Cr2AlMo (P63/mmc, No. 194), Al vacancy migration, path: the easiest / ML-r2SCAN on a learned potential's paths / Em: 0.99 eV
AuGaTeSe (Cc), Au migration by the vacancy mechanism, charge: 1, path: the easiest / ML-r2SCAN on a learned potential's paths / Em: 0.56 eV